These calculated values have been blurred a little, so none is exact.

Our approximate r²SCAN estimate of the ΔE$_m$ for 3D migration for germanium-vacancy-assisted migration of germanium-site oxygen in diamond-cubic Ge (Fd$\bar{3}$m, q=0) (remark: At the lowest form or the saddle a carrier is only weakly bound, and spreads over much of the supercell) is 1.3 eV.
This section concerns interstitial vanadium diffusion in bulk 2H-WSe$_2$ (P6$_3$/mmc, q=+2, unpaired electrons: 3) (remark: r2SCAN's barrier changed by -0.15 eV from the smaller supercell to the larger, so it may not be converged in the cell's size; In r2SCAN, at the lowest form or the saddle, the supercell's whole layers have slid past each other by 0.3 Å, which one atom in a real crystal can't cause, so the real barrier may differ), whose migration barrier within the (0 0 1) plane in approximate HSE is about 1.6 eV.
The approximate r²SCAN data give the ΔE$_m$ for 3D migration for platinum-vacancy-assisted migration of platinum-site palladium in fcc Pt (Fm$\bar{3}$m) as 1.47 eV.
Going by approximate r²SCAN, the ΔE$_m$ for 3D migration for Te migration by the vacancy mechanism in C (Fd-3m, diamond-cubic, on C's site, paired with a vacancy of C, charge 0) (remark: r2SCAN's barrier changed by -0.51 eV from the smaller supercell to the larger, so it may not be converged in the cell's size) should be 10.76 eV.
Property: ΔE$_m$ for 3D migration; system: interstitial arsenic diffusion in zincblende ZnTe (F$\bar{4}$3m, q=-1); approximate HSE value: 0.45 eV.
Turning to interstitial iron diffusion in ordered zincblende SiGe (F$\bar{4}$3m, q=0, unpaired electrons: 2) (remark: The search reached its limit of time before it had tried every likely hop, so a lower path is likelier than usual), the approximate r²SCAN ΔE$_m$ for 3D migration amounts to 1.15 eV.
For interstitial hydrogen diffusion in zincblende GaP (F$\bar{4}$3m, q=+1), approximate r²SCAN gives the ΔE$_m$ for 3D migration as 0.2 eV.
The ΔE$_m$ for 3D migration for Ar migration by the interstitial mechanism in CaF2 (Fm-3m, fluorite-type, charge 0), according to approximate HSE, is 1.5 eV.
The table lists the approximate r²SCAN ΔE$_m$ for 3D migration for Ca migration by the interstitial mechanism in InP (F-43m, zinc-blende, charge +2) as about 1.46 eV.
The predicted migration barrier along [0 0 1] for interstitial chlorine diffusion in α-quartz GeO$_2$ (P3$_1$21, q=+1), using approximate r²SCAN, is about 0.83 eV.
For a system consisting of cadmium-vacancy-assisted migration of cadmium-site beryllium in zincblende CdTe (F$\bar{4}$3m, q=-2) (remark: The lowest form's or the saddle's largest moves, in the smaller cell and then in HSE06, add up to over 0.8 Å, so HSE06's value is less sure), the approximate r²SCAN ΔE$_m$ for 3D migration is about 1.39 eV.
Turning to scandium-vacancy-assisted migration of scandium-site beryllium in bixbyite Sc$_2$O$_3$ (Ia$\bar{3}$, q=-4) (remark: The guest and the vacancy have formal charges of one sign, so they may repel, and be kept together only by the definition), the approximate r²SCAN ΔE$_m$ for 3D migration amounts to 2.2 eV.
